{"formula": "Sb2SiS5", "sg": "P1, triclinic", "xc": "ML-r2SCAN+rVV10", "effective mass of electrons [m₀]": 0.74}
{"formula": "Li2TeO2Se2", "sg": "Cmc21, orthorhombic", "xc": "ML-r²SCAN", "effective mass of electrons [m₀]": 0.44}
{"formula": "W18Se35S", "sg": "P3m1, trigonal", "xc": "ML-r2SCAN+rVV10", "effective mass of electrons [m₀]": 0.79}
{"formula": "LiHgAsCl6", "sg": "C2, monoclinic", "xc": "ML-r2SCAN+rVV10", "effective mass of electrons [m₀]": 0.93}
{"formula": "Rb2Lu2As2O", "sg": "P63mc", "xc": "ML-r2SCAN+rVV10", "effective mass of electrons [m₀]": 0.44}
{"formula": "N16H13FO2Se", "sg": "P-1, triclinic", "xc": "ML-r2SCAN+rVV10", "effective mass of electrons [m₀]": 7.5}
{"formula": "Sr21Mg7Zr4N24", "sg": "Cc, monoclinic", "xc": "ML-r²SCAN", "effective mass of electrons [m₀]": 0.42}
{"formula": "Cs4Sr3F10", "sg": "I4/mmm, tetragonal", "xc": "ML-r²SCAN", "effective mass of electrons [m₀]": 0.50}
{"formula": "Li2NiHfO4", "sg": "I-4m2", "xc": "ML-r2SCAN+U", "effective mass of electrons [m₀]": 0.96}
{"formula": "CdInAsTe", "sg": "R3m", "xc": "ML-r2SCAN+rVV10", "effective mass of electrons [m₀]": 0.051}
{"formula": "Sr2MnSi2O7Cl", "sg": "P4bm", "xc": "ML-r2SCAN+U", "effective mass of electrons [m₀]": 4.1}
{"formula": "C20H20N2O6", "sg": "P3m1", "xc": "ML-r2SCAN+rVV10", "effective mass of electrons [m₀]": 6.5}
{"formula": "CsHgAsO4", "sg": "P2, monoclinic", "xc": "ML-r²SCAN", "effective mass of electrons [m₀]": 0.56}
{"formula": "Cu3MgV2O9", "sg": "Pm-3n, cubic", "xc": "ML-r²SCAN", "effective mass of electrons [m₀]": 5.6}
{"formula": "Sr3H5At", "sg": "Cmcm, orthorhombic", "xc": "ML-r²SCAN", "effective mass of electrons [m₀]": 0.68}
{"formula": "Cs2BaMgH6", "sg": "P-1, triclinic", "xc": "ML-r²SCAN", "effective mass of electrons [m₀]": 0.61}